Estimates for ideal, clean interfaces

tetragonal AgInS2(110) grown on cubic Rb2O(110) / ML-estimated r²SCAN+rVV10 / ideal work of separation 1.16 J/m^2
hexagonal WC(10-10) grown on cubic CuAu3(111) / ML-estimated r²SCAN+rVV10 / ideal work of separation 2.5 J/m^2
cubic ZrRh3(100) grown on cubic SrPd2(111) / ML-estimated r²SCAN+rVV10 / ideal work of separation 2.53 J/m^2
Bi(0001)/HfO2(100) (polar orthorhombic hafnia structure) / ML-estimated r²SCAN+rVV10 (remark: this method failed a lab check: a work of adhesion's change between two substrates) / ideal work of separation 0.38 J/m^2
orthorhombic GeSe(001) grown on tetragonal CaMoO4(001) / ML-estimated r²SCAN+rVV10 / ideal work of separation 0.28 J/m^2
tetragonal VNi3(001) grown on cubic Ta3Al2C(100) / ML-estimated r²SCAN+rVV10 / ideal work of separation 5.02 J/m^2
I4/mcm Ta2Si(101) on P-6m2 WC(11-20) / ML-estimated r²SCAN+rVV10 / ideal work of separation 4.56 J/m^2
cubic HoHg(111) grown on tetragonal NbRu(101) / ML-estimated r²SCAN+rVV10 / ideal work of separation 3.14 J/m^2
P4/nmm TaMoN(001) on Fd-3m ZrMo2(110) / ML-estimated r²SCAN+rVV10 / ideal work of separation 3.01 J/m^2
tetragonal WSi2(001) grown on orthorhombic Sr3SiO(010) / ML-estimated r²SCAN+rVV10 (remark: this method failed a lab check: work of separation) / ideal work of separation 1.93 J/m^2
cubic LaRu2(111) grown on cubic Pd(110) / ML-estimated r²SCAN+rVV10 / ideal work of separation 3.98 J/m^2
hexagonal Cd(10-10) grown on tetragonal AgGaS2(103) / ML-estimated r²SCAN+rVV10 (remark: this method failed a lab check: work of separation) / ideal work of separation 0.9 J/m^2
CuZn(110)/MgF2(101) (rutile type) / ML-estimated r²SCAN+rVV10 (remark: this method failed a lab check: a work of adhesion's change between two substrates) / ideal work of separation 0.41 J/m^2
cubic TiW(111) [bcc (111)] grown on cubic Mo(100) / ML-estimated r²SCAN+rVV10 / ideal work of separation 5.39 J/m^2
P63/mmc La(0001) on P63/mmc Ti2GaN(0001) / ML-estimated r²SCAN+rVV10 / ideal work of separation 2.79 J/m^2
orthorhombic YGe3(010) grown on cubic Mo(110) / ML-estimated r²SCAN+rVV10 / ideal work of separation 4.2 J/m^2
tetragonal Cu2S(101) grown on monoclinic Sb2AsS2(20-1) / ML-estimated r²SCAN+rVV10 / ideal work of separation 0.65 J/m^2
cubic ZrO2(110) grown on tetragonal Sr4P2O(110) / ML-estimated r²SCAN+rVV10 / ideal work of separation 1.02 J/m^2
orthorhombic Nb3B4(001) grown on orthorhombic Ag2BaSnSe4(010) / ML-estimated r²SCAN+rVV10 (remark: this method failed a lab check: work of separation) / ideal work of separation 2.23 J/m^2
tetragonal VNi3(001) grown on cubic HgF2(111) / ML-estimated r²SCAN+rVV10 (remark: this method failed a lab check: work of separation) / ideal work of separation 3.26 J/m^2
cubic LaCd(100) grown on orthorhombic InGaN2(010) [wurtzite (10-10)] / ML-estimated r²SCAN+rVV10 (remark: this method failed a lab check: work of separation) / ideal work of separation 2.64 J/m^2
orthorhombic CdP2(010) grown on orthorhombic BaBr2(100) / ML-estimated r²SCAN+rVV10 / ideal work of separation 0.65 J/m^2
cubic Sr3BiN(110) grown on cubic InAs(110) / ML-estimated r²SCAN+rVV10 / ideal work of separation 0.71 J/m^2
cubic PrMg2(100) grown on cubic NbN(100) / ML-estimated r²SCAN+rVV10 / ideal work of separation 2.2 J/m^2